Estimated by a model fitted to DFT

rock-salt indium monotelluride (110) covered by fcc rhodium(100); surrogate r²SCAN+rVV10; work of separation (WoS) 2.56 J m-2
trigonal Ni$_2$In$_3$(0001) covered by B$_{27}$-TiB(101); surrogate r²SCAN+rVV10; work of separation (WoS) 3.13 J m-2
cubic indium arsenide (110) covered by cubic TiRu(110); surrogate r²SCAN+rVV10 (remark: this method failed a lab check: work of separation); work of separation (WoS) 2.52 J m-2
bcc vanadium(100) covered by hexagonal SrAg$_5$(10$\bar{1}$0); surrogate r²SCAN+rVV10; work of separation (WoS) 2.48 J m-2
tetragonal tin dioxide (100) covered by orthorhombic YGe(111); surrogate r²SCAN+rVV10 (remark: this method failed a lab check: work of separation); work of separation (WoS) 2.06 J m-2
I4/mcm W5Si3(110) on P3121 AlAsO4(01-12); surrogate r²SCAN+rVV10 (remark: this method failed a lab check: work of separation); work of separation (WoS) 2.4 J m-2
lanthanum(001) on a scandium nitride (001) substrate; surrogate r²SCAN+rVV10 (remark: this method failed its lab check); interfacial cleavage energy 1.26 J m-2
cubic rubidium iodide (110) covered by A15 trichromium silicide (110); surrogate r²SCAN+rVV10 (remark: this method failed a lab check: work of separation); work of separation (WoS) 0.58 J m-2
β-Mo$_2$N(100) covered by fcc palladium(100); surrogate r²SCAN+rVV10; work of separation (WoS) 3.77 J m-2
Pm-3m BaMoO3(111) on I4/mmm HfH2(101); surrogate r²SCAN+rVV10; work of separation (WoS) 2.16 J m-2
tetragonal zinc silicon arsenide (110) covered by cubic lead titanate (110); surrogate r²SCAN+rVV10; work of separation (WoS) 1.57 J m-2
orthorhombic barium zinc fluoride (010) covered by rhombohedral RbTbS$_2$(10$\bar{1}$4); surrogate r²SCAN+rVV10; work of separation (WoS) 0.62 J m-2
Im-3m Ta(100) on P2/c ZnWO4(110); surrogate r²SCAN+rVV10 (remark: this method failed a lab check: work of separation); work of separation (WoS) 3.47 J m-2
hexagonal gallium(II) sulfide (0001) covered by hexagonal lanthanum(0001); surrogate r²SCAN+rVV10 (remark: this method failed a lab check: work of separation); work of separation (WoS) 1.06 J m-2
hexagonal Mo$_2$GaC(10$\bar{1}$0) covered by monoclinic Ni$_5$Ge$_3$(100); surrogate r²SCAN+rVV10; work of separation (WoS) 2.67 J m-2
orthorhombic barium metaplumbate (100) covered by face-centered cubic nickel(111); surrogate r²SCAN+rVV10 (remark: this method failed a lab check: work of separation); work of separation (WoS) 2.89 J m-2
Fm-3m K2PtCl6(100) on Fm-3m SrSe(100); surrogate r²SCAN+rVV10; work of separation (WoS) 0.25 J m-2
rhombohedral nickel carbide (11$\bar{2}$3) covered by cubic iron rhodium (100); surrogate r²SCAN+rVV10; work of separation (WoS) 4.71 J m-2
spinel magnesium indium sulfide (100) covered by cubic ZrMo$_2$(100); surrogate r²SCAN+rVV10 (remark: this method failed a lab check: work of separation); work of separation (WoS) 3.37 J m-2
cubic niobium-tin(100) covered by cubic zirconium carbide (100); surrogate r²SCAN+rVV10; work of separation (WoS) 2.91 J m-2
δ-Ni$_2$Si(001) covered by hexagonal vanadium diboride (10$\bar{1}$2); surrogate r²SCAN+rVV10; work of separation (WoS) 4.09 J m-2
cubic cadmium sulfide (110) covered by tetragonal platinum(II) sulfide (100); surrogate r²SCAN+rVV10; work of separation (WoS) 1.02 J m-2
ruthenium aluminide (110) on a ditantalum silicide (101) substrate; surrogate r²SCAN+rVV10 (remark: this method has passed no lab check, and failed one on pairs that react); interfacial cleavage energy 4.49 J m-2
scandium(0001) on an Al-terminated Ti$_2$AlC(0001) substrate; surrogate r²SCAN+rVV10 (remark: this method has passed no lab check, and failed one on pairs that react); interfacial cleavage energy 2.97 J m-2
hexagonal cadmium sulfide (11$\bar{2}$0) covered by tetragonal Rb$_2$CaH$_4$(001); surrogate r²SCAN+rVV10; work of separation (WoS) 0.46 J m-2
Fm-3m Ni(100) on P63mc CdS(10-10); surrogate r²SCAN+rVV10 (remark: this method failed a lab check: work of separation); work of separation (WoS) 1.82 J m-2
orthorhombic scandium monosilicide (001) covered by orthorhombic titanium digermanide (111); surrogate r²SCAN+rVV10; work of separation (WoS) 2.24 J m-2
orthorhombic strontium pyrotantalate (010) covered by cubic LaPt$_2$(110); surrogate r²SCAN+rVV10 (remark: this method failed a lab check: work of separation); work of separation (WoS) 1.38 J m-2
nickel monoaluminide (110) on a ceria(110) substrate; surrogate r²SCAN+rVV10 (remark: this method failed a lab check: a work of adhesion's change between two substrates); interfacial cleavage energy 1.54 J m-2
Fm-3m LaS(100) on I-4 ZnIn2Te4(100); surrogate r²SCAN+rVV10 (remark: this method failed a lab check: work of separation); work of separation (WoS) 0.84 J m-2
cubic iridium triphosphide (100) covered by rock-salt lithium fluoride (100); surrogate r²SCAN+rVV10; work of separation (WoS) 0.27 J m-2
tetragonal niobium arsenide (001) covered by orthorhombic Y$_4$C$_5$(100); surrogate r²SCAN+rVV10; work of separation (WoS) 2.47 J m-2